## amorphous SiMgOxNy (Si:Mg = 98:2, O:N = 49:51)
ML-r²SCAN results
remark: a learned potential made the glass
ε(0): 6.36

## YZn deposited on Si(111)
ML-r2SCAN with HSE06 band edges results
remark: this method failed a lab check
Schottky barrier to the conduction band: 0.25 eV

## orthorhombic HgZn5O6 (space group Pmn21)
ML-HSE06 results
predicted band gap: 1.48 eV

## monoclinic Er(OH)Se (space group C2/m)
ML-r2SCAN+rVV10 results
hole eff. mass: 0.75 m_0

## amorphous Te0.9Bi0.1O1.95
ML-r²SCAN results
remark: a learned potential made the glass
ε(0): 24.3

## (1-10) triclinic Cu2MnGeTe3S surface (space group P1)
ML-r²SCAN results
specific surface energy: 0.37 J/m²

## amorphous Zn79La16In5 oxide
ML-r2SCAN+rVV10 results
remark: a learned potential made the glass
density: 5.83 g/cm^3

## RuSi4B18C (space group P21)
ML-HSE06 results
predicted band gap: 1.65 eV

## tetragonal MgF2 (space group P42/mnm)
ML-r2SCAN+U results
remark: without LO-TO splitting
maximum zone-center phonon frequency (no LO-TO splitting): 545 cm-1

## tetragonal LaBiHf2O7 (space group P43)
ML-r²SCAN results
high-frequency dielectric constant: 4.94

## Li7WP4 (space group P42/nmc)
ML-HSE06 results
predicted band gap: 0.34 eV

## orthorhombic LaMnAl (space group Pnma)
ML-r²SCAN results
G-modulus: 34.8 GPa

## Co0.56W0.27Hf0.05B0.12 glass
ML-r²SCAN results
remark: a learned potential made the glass
density: 12.90 g/cm^3

## Ti10Mo6N15 (space group P4/mmm)
ML-r²SCAN results
G-modulus: 178 GPa

## InNb gate electrode on amorphous HfSiO4
ML-r²SCAN results
remark: a learned potential made the glass
unrelaxed work of separation: 0.31 J/m²

## tetragonal Hf3Cd2Si2N8 (space group P41212)
ML-r²SCAN results
electronic dielectric permittivity εel (r2SCAN meta-GGA): 6.83

## tetragonal Lu5Sn2 (space group P41212)
ML-r²SCAN results
Drude plasma frequency: 1.58 eV

## LaInO3/BaHf0.75Sn0.25O3 on Y0.5Bi0.5LuO3(001)
an ML model of a dielectric-dependent hybrid+SOC results
remark: this method failed a lab check
Ec(BaHf0.75Sn0.25O3) - Ec(LaInO3): 0.82 eV

## cubic Tl2AgScBr6 (space group Fm-3m)
ML-r2SCAN+rVV10 results
hole eff. mass: 1.05 m_0

## Cs2LiScF6 (space group Fm-3m)
ML-r²SCAN results
me*: 20.8 m_0

## Ni2HfSi (space group P63/mmc)
ML-r²SCAN results
predicted band gap: 0.00 eV

## 4H-SiC covered by amorphous P0.7La0.3O1.89N0.21
ML-r2SCAN with hybrid band edges results
remark: a learned potential made the glass; this method failed a lab check
conduction band offset (CBO, P0.7La0.3O1.89N0.21 minus 4H-SiC): 3.45 eV

## (0001) rhombohedral Ca2NCl surface (space group R-3m)
ML-r2SCAN+rVV10 results
specific surface energy: 0.77 J/m²

## orthorhombic ZrSi2(001) on hexagonal Mg(0001)
ML-r2SCAN+rVV10 results
remark: this method failed a lab check
work of separation: 1.66 J/m²